At the ML-r²SCAN level, NiPdSi (space group P4/nmm) shows a shear modulus of 73 GPa.
According to ML-r²SCAN, Ti2SbS6 (space group C2/m) (remark: without LO-TO splitting) has a highest zone-center phonon of 357 cm⁻¹.
According to ML-r²SCAN+U+rVV10 and HSE06, Fe(Li2TaO4)2·2H2O (space group P2_1/c) has a static dielectric constant of 13.9.
According to an ML model of the study of a defect (r²SCAN, against HSE06's band edges), Sb on P's site in InP (space group F-43m) (remark: further charges may be stable) has a defect's formation energy in mid-gap, under the growth that favours it of 0.35 eV.
According to ML-r²SCAN+rVV10 with HSE06 band edges, C2/m TiO(001) on R-3 SbI3(01-12) (remark: this method failed a lab check) has an electron barrier of 0.66 eV.
According to ML-r²SCAN, Ga at infinite dilution in metallic rhodium (Rh) (space group Fm-3m) has a heat of solution from its element of -1.23 eV.
At the ML-r²SCAN+rVV10 with HSE06 band edges level, the Li2SiO3(100) (lithium metasilicate structure)/Pd(111) interface shows an electron barrier of 4.01 eV.
According to ML-r²SCAN, the neutral Ge vacancy (VGe) in Hf2GeO6 (space group P-1) (Ge-rich) has a formation energy of 9.20 eV.
At the ML-r²SCAN level, LaCu2Zn5 (space group Immm) shows a formation energy of -0.21 eV per atom.
According to ML-r²SCAN, scandium hafnium oxynitride glass (Hf/(Sc+Hf) = 0.49, N/(N+O) = 0.5) (remark: a learned potential made the glass) has a static dielectric constant of 24.5.
According to ML-r²SCAN with HSE06 band edges, a substitutional Cl impurity at the O site (ClO) in KTlO2 (space group R-3m) (remark: further charges may be stable) has a transition level above valence band (+1/0) of 2.07 eV.
According to ML-r²SCAN, a (130) slab of As4GeS2 (space group Cmcm) has a work function of 4.83 eV.
At the ML-r²SCAN level, NaScPbO4 (space group Pmc21) shows a mean lattice thermal conductivity with one isotope of each element at 300 K by the Boltzmann equation in r2SCAN of 4.2 W/(m K).
At the ML-r²SCAN+rVV10 level, CsBa3Lu3Ag2Te9 (space group P2/m) shows a bulk modulus of 36.0 GPa.
At the ML-HSE level, Zr3TiGe4O12 (space group Pm) shows a static dielectric constant of 17.0.
According to ML-r²SCAN+rVV10, amorphous In47Sn28Hf25 oxide (remark: a learned potential made the glass) has a Young's modulus of 121 GPa.
According to ML-r²SCAN, Zn2CaO3 (space group Cc) has a predicted band gap of 2.04 eV.
At the ML-r²SCAN level, zirconium lead oxynitride glass (Pb/(Zr+Pb) = 0.15, N/(N+O) = 0.48) (remark: a learned potential made the glass) shows a static dielectric constant of 29.5.
According to ML-r²SCAN, the neutral Pt vacancy (VPt) in Ta2ZnPtAlSb (space group R3m) (Pt-rich) has a formation energy of 4.69 eV.
According to ML-r²SCAN+rVV10 with HSE06 band edges, the Li vacancy (VLi) in Li3Mn6SbSe6S4 (space group C2/c) (in the growth environment that most promotes this defect) (remark: further charges may be stable) has a formation energy with Fermi level in mid gap of 0.17 eV.
According to ML-r²SCAN with HSE06 band edges, the Fe vacancy (VFe) in Ba4Fe2O7 (space group P2_1/c) (remark: further charges may be stable) has a transition level above valence band (0/-1) of 1.68 eV.
At the ML-HSE06 with spin–orbit coupling level, Al0.6875Ga0.3125As/Al0.375Ga0.625As on GaAs(001) (remark: this method failed a lab check) shows an electron barrier from the first layer into the second of 0.04 eV.
According to ML-r²SCAN, glassy La0.62Cu0.38 (remark: a learned potential made the glass) has a formation energy of -0.04 eV/atom.
At the ML-r²SCAN level, SrPd6Bi4 (space group P-6m2) shows a bulk modulus of 97 GPa.
At the ML-r²SCAN+rVV10 level, monolayer TiS3 on NbC(100) shows a unrelaxed work of separation of 0.84 J/m².
At the ML-r²SCAN with HSE06's shift level, amorphous Se53Ti28Ta19 oxide (remark: a learned potential made the glass; this method failed a lab check) shows a predicted Tauc gap of 4.05 eV.
At the ML-r²SCAN, quasi-harmonic to first order level, Mo2AlZr2 (space group Cmmm) shows a mean linear thermal expansion at 300 K by r2SCAN of 7.2 10⁻⁶/K.
At the ML-r²SCAN with HSE06 band edges level, a film of HfGe2 on F-terminated diamond(001) (remark: this method failed a lab check) shows an electron barrier of 0.58 eV.
According to ML-r²SCAN+rVV10, Ba3P4(010) [Fdd2] covered by Li3PO4(100) [Pnma] (remark: this method failed a lab check) has a work of separation of 0.61 J/m².
At the ML-r²SCAN level, a-SiO2/a-HfO2 (oxide layer: 75% Y + 25% Yb) (remark: a learned potential made the glass; this method failed a lab check; the HfO2 is largely crystalline) shows a threshold shift of -0.365 V.
At the ML-r²SCAN+rVV10 with HSE06 band edges level, Mg vacancy in Mg2HgZnTe4 (space group I-42m) (in the growth that favours it most) (remark: further charges may be stable) shows a formation energy with Fermi level in mid gap of 1.17 eV.
According to ML-DD-RSH-CAM, an O-on-Ge antisite defect (OGe) in Sr3GeO (space group Pnma) (remark: further charges may be stable) has a transition level above valence band (+1/0) of 0.32 eV.